ML estimates for materials that may not exist

Calculations on amorphous In43Zn36Si21 oxide with ML-r2SCAN+rVV10 (remark: a learned potential made the glass) yield a Young's modulus of 94 GPa.
With ML-HSE06+SOC, we obtain for In0.375Al0.3125Ga0.3125Sb/InAlSb (In content 68.75%) (substrate: In0.25Al0.75Sb(001)) (remark: this method failed a lab check) a hole barrier from the first layer into the second of -0.09 eV.
With ML-r²SCAN, we obtain for Sr3(PO4)2 (strontium phosphate) in R-3m, rhombohedral a shear modulus of 48.9 GPa.
Calculations on CoFe5B6O18 (122) in P-1, triclinic with an ML model of the study of adsorption in HSE06+D4 (starting from r2SCAN's structures) yield an adsorption energy of NH3 by HSE06+D4 of -1.72 eV.
Calculations on ScZrAuZn in P4mm with ML-r2SCAN, quasi-harmonic to first order yield a mean linear thermal expansion at 300 K by r2SCAN of 12.0 10⁻⁶/K.
With ML-r²SCAN, we obtain for NbSm3O7 (011) in C222_1, orthorhombic (remark: 4f levels left out) an ionization energy of 6.24 eV.
Calculations on amorphous Ge29As13W58 with ML-r2SCAN+rVV10 (remark: a learned potential made the glass) yield a density of 13.45 g/cm³.
With ML-r2SCAN+U, we obtain for CrCaKF6 in P-31c, trigonal a mean electron mass of 32 m_e.
Calculations on La6CO2N2 in C2/m, monoclinic with ML-HSE06 yield a predicted band gap of 0.00 eV.
With ML-r²SCAN, we obtain for PtSn4-type Sn4Ir a bulk modulus of 84 GPa.
Calculations on the TiAl-terminated Ti3AlC(001) (antiperovskite structure)/La(111) interface with ML-r2SCAN+rVV10 (remark: this method failed a lab check) yield a work of separation of 2.16 J/m².
Calculations on PdBi2 on CdSe(10-10) with ML-r2SCAN with HSE06 band edges (remark: this method failed a lab check) yield an electron barrier of 0.02 eV.
With ML-r²SCAN, we obtain for the In_Ta + Ta_In antisite pair in InTaO4 (indium tantalate) in P2/c, monoclinic (charge: 0) an energy to exchange two nearby atoms of 1.47 eV.
Calculations on RbClO3 in P213 with ML-r²SCAN yield a static permittivity of 5.30.
Calculations on the Tl_Te + Te_Tl antisite pair in Tl3GeTe3 in P2, monoclinic (charge: 0) with ML-r2SCAN+rVV10 yield an energy to exchange two nearby atoms of 1.48 eV.
With ML-r2SCAN with HSE06's shift, we obtain for a-Zr–Si–O–N (27.4 at.% Zr, 8.6 at.% Si, 48 at.% O and 16 at.% N) (remark: a learned potential made the glass; this method failed a lab check) a predicted Tauc gap of 3.75 eV.